README: all listed values are machine-learned estimates of what the stated method would give and should not be cited as calculations or measurements. Some random noise has been added.

The entry for nitrogen in an interstitial position complexed with tungsten in an interstitial position (N_i–W_i) in zinc-blende SiGe (compositionally ordered alloy) records the ML-HSE06 binding energy of the complex for neutral pair from neutral constituents (energy cost of separating the pair) as about 1.5 eV.
With ML-HSE06, the pair binding energy (energy released on pairing) for neutral pair from neutral constituents for the fluorine-niobium pair (F(i)–Nb(i)) in Ge is 1.25 eV.
For Re on Ge's site next to interstitial Au in diamond-cubic Ge (Fd-3m), we find the ML-HSE06 association energy (isolated defects minus complex) for neutral defects to be 1.2 eV.
Checked the ML-HSE06 binding energy (isolated defects minus complex) for neutral defects for a Nb–Zr defect pair (NbSi–ZrSi) in diamond cubic Si and got 2.8 eV.
